{"compound": "Y2SnHf", "space_group": "Amm2, orthorhombic", "method": "ML-r²SCAN", "ωp [eV]": 2.38}
{"compound": "ZnO/Al0.0625Ga0.9375N on ZnO(10−10)", "method": "ML-HSE06 + spin-orbit coupling", "remark": "this method failed a lab check", "conduction band discontinuity ΔEc (positive if higher in Al0.0625Ga0.9375N) [eV]": 0.35}
{"compound": "AgCl3Ga4Te8", "space_group": "P1, triclinic", "method": "ML-r2SCAN+rVV10", "incompressibility [GPa]": 20.7}
{"compound": "Zn2GeO4", "space_group": "Imma", "method": "ML-r²SCAN", "static k value": 12.4}
{"compound": "glassy Ga21Pa18S61", "method": "ML-HSE", "remark": "a learned potential made the glass", "estimated band gap excluding tail states [eV]": 2.73}
{"compound": "RbPrSe2(10-11) on top of Si(110), lattice match 3", "method": "ML-r2SCAN+rVV10 with HSE06 band edges", "remark": "4f levels left out", "valence band discontinuity ΔEv (positive if higher in RbPrSe2) [eV]": -1.15}
{"compound": "glassy 50.7HfO2–24.6Al2O3–24.6Ta2O5 (mol%)", "method": "ML-r2SCAN with HSE06's shift", "remark": "a learned potential made the glass; this method failed a lab check", "estimated E_Tauc [eV]": 4.96}
{"compound": "glassy 27.4Ta2O5–45.9SiO2–26.8MgO (mol%)", "method": "ML-HSE", "remark": "a learned potential made the glass", "estimated band gap Eg including band-tail states [eV]": 4.96}
{"compound": "BaMgSiNi3Pt", "space_group": "P21/m, monoclinic", "method": "ML-r²SCAN", "incompressibility [GPa]": 82}
{"compound": "ML Sb2Te3/Co(0001) interface", "method": "ML-r2SCAN+rVV10", "unrelaxed W_sep [J/m^2]": 1.46}
{"compound": "TiGa3 on a Ge(001) substrate", "method": "ML-r2SCAN with HSE06 band edges", "remark": "this method failed a lab check", "Ec − EF at the interface [eV]": 0.51}
{"compound": "Na5WSbSe8", "space_group": "Fdd2, orthorhombic", "method": "ML-r2SCAN+rVV10", "estimated bandgap [eV]": 1.48}
{"compound": "CrRu2V3(PO4)6", "space_group": "P1, triclinic", "method": "ML-r2SCAN+U", "average electron effective mass [m_0]": 25.1}
{"compound": "KAs5O8", "space_group": "C2/m, monoclinic", "method": "ML-r2SCAN+U", "hole effective mass [m_0]": 2.35}
{"compound": "ML ZrS3/TiSe2 interface", "method": "ML-r2SCAN+rVV10", "unrelaxed W_sep [J/m^2]": 0.28}
{"compound": "Hf4U3Cu3W2O24", "space_group": "C2/c, monoclinic", "method": "ML-r²SCAN", "estimated bandgap [eV]": 0.68}